Within ML-r2SCAN+rVV10 with HSE06 band edges, the cubic Ca₃SnO(110)/orthorhombic silver(III) oxide (110) heterointerface is found to have a valence offset (film less substrate) of 1.75 eV. In₃Ti₂Sc₃Zr (P6₃/mmc) was studied in ML-r²SCAN, where its plasma frequency equals 1.72 eV. Ga₈Mn₁₂N₃ (R32) was studied in ML-r²SCAN, where its shear modulus equals 66 GPa. Mo₂Ca₃Si₃O₁₂ (Ia3̄d) was studied in ML-r2SCAN+U (remark: without LO-TO splitting), where its top optical phonon equals 987 cm-1. Within ML-r2SCAN+rVV10 with HSE06 band edges, Cu₃Au(111) on Pb-terminated lead titanate (100) is found to have an electron barrier of 1.44 eV. Ba_Rb in Ag₃K₂RbP₂ (R3̄m) was studied in ML-r2SCAN with HSE06 band edges (remark: further charges may be stable), where its transition level above valence band (+1/0) equals 1.73 eV. glassy ZnO-Al₂O₃-SnO₂-Ga₂O₃ (29.5 mol% SnO₂, 14.1 mol% Al₂O₃ and 14.1 mol% Ga₂O₃, balance ZnO) was studied in ML-r2SCAN+rVV10 (remark: a learned potential made the glass), where its formation energy equals -2.08 eV/atom. Within ML-r²SCAN, a (201)-oriented Be₂NH surface (Pnma) is found to have a surface energy of 0.84 J/m2. The (120) surface of LiBiTiO4 (P2/c) was studied in ML-r2SCAN+rVV10, where its ionization energy equals 5.89 eV. amorphous Ga75Mg20Sn5 oxide was studied in ML-r²SCAN (remark: a learned potential made the glass), where its static dielectric constant equals 11.2. The (001) surface of La6Co2C (C2/m) was studied in ML-r2SCAN+rVV10, where its surface energy equals 0.61 J/m2. a (101̄)-oriented Zr₆ZnC₃ surface (C2) was studied in ML-r²SCAN, where its work function equals 3.39 eV.